Rough figures, taken from calculations and perturbed at random

{"compound": "2H-MoS2", "space_group": "P63/mmc", "system": "C-on-S substitution immediately neighbouring a single O atom replacing S", "method": "approximate HSE06", "remark": "C_S–O_S(0) has its parts in two layers", "fixed-charge binding energy (q = 0) [eV]": 0.46}